Estimates, from a fitted model

At 300 K, CsDyZnSe2.98Br0.02 has an ML-estimated band-gap energy of 2.6 eV.
At 300 K, SbAs2 has an ML-estimated formation energy of 0.02 eV/atom.
At 300 K, Zr4As3 has an ML-estimated Young's modulus of 187 GPa.
At 300 K, Ba0.4Sr0.6Pb3 (space group #194) has an ML-estimated Debye temperature of 121 K.
At 300 K, Co3ScC has an ML-estimated indentation hardness of 9.8 GPa.
At 300 K, SmGa66 has an ML-estimated Young's modulus of 97 GPa.
At 300 K, SnHfO4 has an ML-estimated zero-frequency dielectric constant of 13.9.
At 300 K, BaHf0.9Fe0.1O3 has an ML-estimated band-gap energy of 4.6 eV.
At 300 K, MnBaTeF has an ML-estimated band-gap energy of 1.9 eV.
At 300 K, Hf0.0218Zr0.2502Ti0.77Al0.958 has an ML-estimated formation energy of -0.45 eV/atom.
At 300 K, Pnma SnH2 has an ML-estimated formation energy of 0.25 eV/atom.
At 300 K, AlCMo has an ML-estimated indentation hardness of 20.0 GPa.